Properties predicted by machine learning for real and hypothetical materials (not calculations).

Pr2YBO6 in R3 was studied in ML-DFT (r2SCAN), where its largest piezoelectric shear constant d equals 17.9 pC/N.

zinc silicon arsenide in I-42d was studied in ML-r2SCAN+rVV10 and r2SCAN, where its largest piezoelectric shear constant d equals 2.33 pC/N.

ZnInGaTe2Se2 in P1 was studied in ML-DFT (r2SCAN), where its largest piezoelectric shear constant d equals 5.5 pC/N.

Within ML-r2SCAN+rVV10 and r2SCAN, Al2MnTe3S in P1 is found to have a largest piezoelectric shear constant d of 5.5 pC/N.

Within ML-r2SCAN+rVV10 and r2SCAN, TiMg5Ca10O17 in Pmm2 is found to have a largest piezoelectric shear constant d of 4.9 pC/N.

MoTiScO6 in P4_2nm was studied in ML-PBEsol+U, where its largest piezoelectric shear constant d equals 5.8 pC/N.

Within ML-DFT (r2SCAN), WZnMg2N4 in I-42m is found to have a largest piezoelectric shear constant d of 5.0 pC/N.

ZnGe2H2C2O4 in P2_1 was studied in ML-DFT (r2SCAN), where its largest piezoelectric shear constant d equals 12.4 pC/N.

Within ML-r2SCAN+rVV10 and r2SCAN, In7GaSb8 in F-43m is found to have a largest piezoelectric shear constant d of 4.2 pC/N.

Within ML-DFT (r2SCAN), Mg4Ag8SnPb3S16 in Pmn21 is found to have a largest piezoelectric shear constant d of 19.4 pC/N.

Within ML-r2SCAN+rVV10 and r2SCAN, Cu18Si5W3Se2S26 in P63mc is found to have a largest piezoelectric shear constant d of 0.98 pC/N.

Within ML-DFT (r2SCAN), Be4Ac3SmO10 in P1 is found to have a largest piezoelectric shear constant d of 8.4 pC/N.